Predictions of a model fitted to DFT (not first-principles results).

| compound | space group | system | functional | result |
|---|---|---|---|---|
| K2AcNpO6 | P2_1/c, no. 14 | - | ML-r2SCAN shifted to the HSE06 gap | refractive index extrapolated to infinite wavelength 2.0 |
| La2O2(CO3) | Ama2 | (100) surface | ML-r2SCAN+rVV10 | isotropic surface stress f (tensile positive) 1.2 N/m |
| AlSnGe3Bi8Au3 | Cmmm, no. 65 | - | ML-r2SCAN+rVV10 | unscreened free-electron (Drude) plasma energy 4.0 eV |
| BaSrH20C32N8O4 | P-1 | - | ML-r2SCAN+rVV10 shifted to the HSE06 gap | refractive index extrapolated to infinite wavelength 1.9 |
| Li2Tl3Ag2F11 | P2_12_12, no. 18 | - | ML-r2SCAN shifted to the HSE06 gap | birefringence (λ = 589 nm) 0.21 |
| Mn2Co2RhPdZn2 | P-4m2, no. 115 | - | ML-r²SCAN | optical absorption per unit volume of a small spherical particle in water between 400 and 700 nm 14 μm²/μm³ |
| Y3Li3TeS8 | R-3m | - | ML-r²SCAN | zone-center wavenumber ν_LO of the highest longitudinal mode 354 1/cm |
| SrMgPd | P2_1/c, no. 14 | - | ML-r²SCAN | F_vib including zero-point energy at 600 K -201 meV per atom |
| Hg0.6875Cd0.0625Mg0.25S0.6875Te0.3125–Hg0.3125Cd0.5625Mg0.125S heterointerface, coherently strained to (001)-oriented InP | - | - | ML-HSE06+SOC | predicted energy gap of Hg0.6875Cd0.0625Mg0.25S0.6875Te0.3125 0.7 eV |
| Nb12KSb3 | Pmmm, no. 47 | - | ML-r²SCAN | real part of the dielectric function at 633 nm 1 |
| C9H10FTaSe | P-1, no. 2 | - | ML-r2SCAN+rVV10 | v_m 1.8 km s⁻¹ |
| TaIn6Al | P4/mmm, no. 123 | - | ML-r²SCAN | real part of the dielectric function at 633 nm -13 |
| CaNiAu4Ga2 | R-3m, no. 166 | - | ML-r²SCAN | ρ × λ (worst axis) 36 ×10⁻¹⁶ Ω m² |
| RbNaMgO2 | P-6, no. 174 | at 300 K | ML-r²SCAN | median heat-carrier lifetime 2.3 ps |
| ZnN4H8Te | P2_1, no. 4 | - | ML-r2SCAN+rVV10 shifted to the HSE06 gap | birefringence (λ = 589 nm) 0.14 |
| Y3Ag3Br4Cl8 | P1, no. 1 | - | ML-HSE06 | predicted SOC-corrected minimum direct gap 4.4 eV |